Approximate values from a learned model for real and hypothetical materials (not calculations)

Formula & Space group & System & Functional & Antisite pair formation energy (nearby sites) [eV] \\
\hline
Bi2 Cl9 Rb3 & P-3m1 & single Bi ↔ Rb site swap, charge: 0 & ML-r²SCAN+rVV10 & 2.3 \\
Y2O2(CN2) (yttrium dioxymonocyanamide) & P-3m1 & single N ↔ O site swap, charge: 0 & ML-DFT (r2SCAN) & 3.1 \\
As2 La6 Zn1 & P-62m & single As ↔ Zn site swap, charge: 0 & ML-r²SCAN+rVV10 & 0.5 \\
Pd2 Sb1 Sn1 & Pmma & single Sn ↔ Pd site swap, charge: 0 & ML-DFT (r2SCAN) & 1.7 \\
Ca1 La3 Si4 Ti4 & Cmme & single Ti ↔ Si site swap, charge: 0 & ML-DFT (r2SCAN) & 2.0 \\
Al1 Au2 Ca1 & P63/mmc & single Au ↔ Ca site swap, charge: 0 & ML-DFT (r2SCAN) & 2.8 \\
SrTi2Al20 & Fd-3m & Al and Ti on each other's sites, charge: 0 & ML-DFT (r2SCAN) & 1.8 \\
Au3 Ge1 Sr1 & P4/nmm & single Au ↔ Ge site swap, charge: 0 & ML-DFT (r2SCAN) & 0.4 \\
C2 Lu1 Ni1 & Amm2 & single Ni ↔ Lu site swap, charge: 0 & ML-DFT (r2SCAN) & 6.8 \\
Cd1 In1 S1 Sb1 & R3m & single Cd ↔ In site swap, charge: 0 & ML-r²SCAN+rVV10 & 0.6 \\
ordered Si0.75Ge0.25 & P-4m2 & single Ge ↔ Si site swap, charge: 0 & ML-DFT (r2SCAN) & -0.1 \\
Cr1 Mo1 W6 & Cmmm & single Mo ↔ W site swap, charge: 0 & ML-DFT (r2SCAN) & -0.2 \\
Hg1 N3 Zr4 & R3m & single Hg ↔ Zr site swap, charge: 0 & ML-DFT (r2SCAN) & 3.6 \\
LaLuNiO5 & P-1 & Lu and Ni on each other's sites, charge: 0 & ML-r²SCAN+U & 2.4 \\
Ge3 N6 Tm2 & R-3c & single Ge ↔ N site swap, charge: 0 & ML-DFT (r2SCAN) & 5.6 \\
scheelite-type neodymium tantalate & - & single Ta ↔ Nd site swap, charge: 0 & ML-DFT (r2SCAN) & 3.7 \\
Au4Pb3 & Cmcm & Au and Pb on each other's sites, charge: 0 & ML-DFT (r2SCAN) & 0.7 \\
Cr3 N1 Pd1 & P-4m2 & single Cr ↔ Pd site swap, charge: 0 & ML-DFT (r2SCAN) & 2.1 \\
MgS (magnesium sulphide) & Fm-3m & single Mg ↔ S site swap, charge: 0 & ML-r²SCAN+rVV10 & 10.4 \\
Be15 S16 Ti1 & I-43m & single Be ↔ S site swap, charge: 0 & ML-DFT (r2SCAN) & 7.0 \\
Lu4Sc6Ag5Se3S2 & P-43m & Sc and Ag on each other's sites, charge: 0 & ML-DFT (r2SCAN) & 1.9 \\
Au2 Hg2 Rb6 Sn3 & Cmcm & single Hg ↔ Rb site swap, charge: 0 & ML-r²SCAN+rVV10 & 1.4 \\
Cu4GeN3 & P21/m & Ge and N on each other's sites, charge: 0 & ML-DFT (r2SCAN) & 3.1 \\
Ca7 Ge1 Y1 Zr3 & Cm & single Ge ↔ Ca site swap, charge: 0 & ML-DFT (r2SCAN) & 1.9 \\
Ir3Pd & Pnma & Ir and Pd on each other's sites, charge: 0 & ML-DFT (r2SCAN) & 0.0 \\
N2 Sr1 Zn2 & P-3m1 & single Sr ↔ Zn site swap, charge: 0 & ML-DFT (r2SCAN) & 3.5 \\
As2 B1 Zr6 & P-62m & single As ↔ B site swap, charge: 0 & ML-DFT (r2SCAN) & 1.5 \\
Al1 Pt1 V1 & Pnma & single Pt ↔ V site swap, charge: 0 & ML-DFT (r2SCAN) & 1.6 \\
As2 Sr1 Zn2 & I4/mmm & single Zn ↔ As site swap, charge: 0 & ML-DFT (r2SCAN) & 2.8 \\
Mn2 Sc1 V1 & Fm-3m & single Sc ↔ V site swap, charge: 0 & ML-DFT (r2SCAN) & 0.3 \\
Ga1 Mo1 Te2 & C2/m & single Mo ↔ Ga site swap, charge: 0 & ML-DFT (r2SCAN) & 2.6 \\
S1 Se1 & P42/mmc & single S ↔ Se site swap, charge: 0 & ML-DFT (r2SCAN) & 0.2 \\